Machine-learning estimates, not calculations

the BaZnF4(010)/CaZrO3(010) interface was studied in ML-r2SCAN+rVV10, where its work of separation equals 0.83 J m-2.
the ThN(111)/monoclinic MoO2(100) interface was studied in ML-r2SCAN+rVV10, where its work of separation equals 3.24 J m-2.
Within ML-r2SCAN+rVV10, the Pt2Si3(0001)/SrY2O4(100) interface (remark: this method failed a lab check: work of separation) is found to have a work of separation of 1.3 J m-2.
Within ML-r2SCAN+rVV10, the Ta2Ni(110)/Ag2ZnSiO4(010) interface (remark: this method failed a lab check: work of separation) is found to have a work of separation of 3.51 J m-2.
the BAs(110)/SrCaSi(100) interface was studied in ML-r2SCAN+rVV10, where its work of separation equals 0.94 J m-2.
the Sb2Te3(0001)/tetragonal GeO2(100) interface was studied in ML-r2SCAN+rVV10, where its work of separation equals 0.24 J m-2.
the PdHg(101)/TiSi(110) interface was studied in ML-r2SCAN+rVV10, where its work of separation equals 2.28 J m-2.
the ErMg(110)/YPt2(110) interface was studied in ML-r2SCAN+rVV10, where its work of separation equals 3.42 J m-2.